Estimates, from a fitted model

# ML-estimated band gap energy [eV]; ML-estimated dielectric constant ε_∞
TmIn3S6 | 1.26 7.4
tin calcium selenide Sn0.3Ca0.7Se | 1.86 8
BiKP2S1.5Se4.5 (space group P21) | 1.85 7.0
SnSe0.6365N0.0335S0.3I0.03 | 0.95 14
RbSbTe2N9 | 2.85 4.5
CuLi2SiS4 | 3.25 4.7
CaZnSiTe4 | 1.32 8.0
Ba2In0.99Sb0.01BiS5 | 2.22 6.3
CsNi4Ga0.03In4.97S12 | 1.26 6.6
yttrium scandium indium chloride Y1.7Sc0.3InCl7 (space group Pnma) | 4.31 3.5
Na3Ca2Ta0.8Nb0.2O6 | 4.62 3.3
YSm3Se3O3 (space group P-1) | 2.17 6.0
Cu0.32Bi1.7Sb0.3Se3 | 0.64 17
PtSeS | 0.85 16
CdCl1.75Br0.25 | 5.49 3.4
thulium cadmium oxide Tm2CdO4 | 4.10 3.8
magnesium zinc beryllium nitride MgZn1.96Be0.04N2 | 2.02 6.1
erbium molybdenum tungsten oxide Er2Mo2.1W0.9O12 | 3.18 4.0
Rb1.6Cs0.4AgPS4 (space group P-1) | 2.66 3.9
ZnIn2Se1.8Te2.2 | 1.56 7.7
O4C | 5.32 2.4
BaCuSb0.95Yb0.05Se3 | 1.37 9
anti-bixbyite Cd3N2 | 0.46 10
Zn2Ta0.25Sb0.75N3 | 2.05 5.6
NP | 2.74 5.6
Cu1.8Ag0.2ZnSnSe4 | 1.00 9
GdIn3Se6 | 1.06 9
calcium nickel fluoride Ca0.97Ni0.03F4 | 3.05 2.3
In0.87Ga0.13As0.7P0.3 | 0.80 11
Ba0.04Sr0.96MgSnSe4 | 2.01 5.5
copper iron indium sulfide CuFe2InS4 | 1.39 7.9
praseodymium neodymium oxide PrNdO3 | 4.58 4.4